ML-r2SCAN+rVV10 predicts that the Pb(111)–1L ZrNCl interface has a unrelaxed work of separation of 0.33 J/m².
ML-r2SCAN+rVV10 predicts that the Bi(01-12)–1L MoSi$_{2}$N$_{4}$ interface has a unrelaxed work of separation of 0.29 J/m².
ML-r2SCAN+rVV10 gives monolayer ZrS3 on In(001) a unrelaxed work of separation of 0.38 J/m².
ML-r2SCAN+rVV10 predicts that the Bi(01-12)–1L α-In$_{2}$Se$_{3}$ (octahedral In down) interface has a unrelaxed work of separation of 0.38 J/m².
ML-r2SCAN+rVV10 gives the NbC(100)–1L α-In$_{2}$Se$_{3}$ (octahedral In down) interface a unrelaxed work of separation of 0.87 J/m².
ML-r2SCAN+rVV10 gives the Au(111)–1L arsenene interface a unrelaxed work of separation of 0.85 J/m².
ML-r2SCAN+rVV10 gives monolayer ZrS3 on Pd(111) a unrelaxed work of separation of 1.81 J/m².
ML-r2SCAN+rVV10 predicts that the TiN(110)–1L BiOCl interface has a unrelaxed work of separation of 1.48 J/m².
ML-r2SCAN+rVV10 gives the Os(10-10)–1L GeSe interface a unrelaxed work of separation of 3.71 J/m².
ML-r2SCAN+rVV10 predicts that the Ti$_{3}$C$_{2}$Cl$_{2}$–1L WS$_{2}$ interface has a unrelaxed work of separation of 0.29 J/m².
ML-r2SCAN+rVV10 gives the CoSi$_{2}$(111)–1L BiOI interface a unrelaxed work of separation of 0.28 J/m².
ML-r2SCAN+rVV10 gives monolayer MoTe2 on Nb(100) a unrelaxed work of separation of 1.92 J/m².